The numbers that follow are not calculations or measurements: all are machine-learned estimates of what the specified method would give. Some random noise has been added.

The ML-predicted r2SCAN meta-GGA value of the bulk-to-interface transfer energy (dopant energy at the best interface site minus that in the semiconductor) for Sb on a host lattice site at the Pd₂Ge/Si (111) interface (remark: an idealized interface) is -0.5 eV.
In the case of Na on Ge's site next to interstitial Mn in diamond-cubic Ge (Fd-3m), the association energy (neutral defects, positive = bound) from ML-predicted HSE06 hybrid DFT is about 2.2 eV.
ML-predicted r²SCAN+rVV10 | the interface between Nb (110) and Ta₂B (101) (CuAl2 type) containing Si at an areal density of 5.7 nm^-2 (remark: this method has passed no lab check, and failed one on pairs that react) | work of separation after relaxation | about 4.0 J/m^2
For the segregation energy per atom (most stable interface position minus a position inside the semiconductor) of an interstitial F atom in the interfacial region of Ti₂Ga₃/Si (111) (remark: an idealized interface), ML-predicted r2SCAN meta-GGA yields -1.72 eV.
The ML-predicted r2SCAN meta-GGA functional places the interface segregation energy (referenced to the dopant inside the semiconductor, negative if the best interface site attracts it) for the Al interstitial at the Si (110) face beneath a layer of MoNi₃ (remark: an idealized interface) at -2.84 eV.
The interstitial trapping energy (energy before capture minus energy after, neutral charge states throughout) for the complex formed when vanadium at an interstitial site joins a cluster of two Bi substituted next to a vacancy in diamond cubic silicon, according to ML-predicted HSE06 hybrid DFT, is 2.19 eV.
